Likewise, Cs2Al2Sb2S3Cl8 possesses an ML-estimated band gap of 3.1 eV.